| Formula | Space group | Theory | E_vac − EF [eV] |
|---|---|---|---|
| (10-12) Mn2Co3As surface | P63/mmc, hexagonal | ML-r²SCAN+rVV10 | 4.1 |